A neutral Al vacancy in MgAl9Rh3O19 (magnesium aluminum rhodium oxide) [No. 66] (aluminum-rich environment) was studied in ML-r2SCAN, where its defect formation energy equals 8.91 eV. Within ML-r2SCAN, a neutral Ca vacancy in Ca2Fe22O33 (calcium iron oxide) [No. 1] (calcium-rich environment) is found to have a defect formation energy of 5.28 eV. A neutral In vacancy in Ca8In15SbO32 [No. 166] (indium-rich environment) was studied in ML-r2SCAN, where its defect formation energy equals 2.56 eV. Within ML-r2SCAN+rVV10, a neutral Te vacancy in La4ScTe5 (lanthanum scandium telluride) [No. 139] (tellurium-rich environment) is found to have a defect formation energy of 4.15 eV. Within ML-r2SCAN, a neutral Ga vacancy in GaRu2 [P63/mmc] (Ga-rich) is found to have a defect formation energy of 2.07 eV. A neutral Ca vacancy in CaPtSc2 intermetallic [No. 63] (calcium-rich environment) was studied in ML-r2SCAN, where its defect formation energy equals 1.82 eV. Within ML-r2SCAN, a neutral U vacancy in NdUN3 (neodymium uranium nitride) [No. 176] (uranium-rich environment) is found to have a defect formation energy of 10.23 eV. Within ML-r2SCAN, a neutral F vacancy in Sr2LiN2F [No. 62] (fluorine-rich environment) is found to have a defect formation energy of 6.26 eV.